Estimates, from a fitted model

Each compound, then its ML-estimated band gap [eV]
TeMoSeI$_8$ is 1.1
Y$_4$Ti(SO)$_4$ is 1.0
CsY(TeO3)2 is 3.6
Gd$_{0.51}$Sc$_{1.49}$Se$_3$ is 1.0
Te0.2Se0.8 is 1.4
Na$_2$Cd$_3$(SnS$_4$)$_2$ is 2.5
Pb$_{0.25}$Pd$_{0.75}$Se (Fm-3m, cubic) is 0.37
Si$_{0.05}$Ge$_{0.95}$O$_2$ is 5.0
AgTaS$_2$O$_7$ is 3.6
HfScGeTe6 is 0.42
RbBeSb is 1.4
Sr$_5$MgGe$_6$SeO$_{21}$ is 4.7
Cs$_2$AgBiI$_{2.2}$Br$_{3.8}$ is 2.2
Na4CaSi1.85Ge0.15Se6 is 2.7
Li$_2$TiWO$_6$ is 3.5
NaTbSe$_3$ is 1.6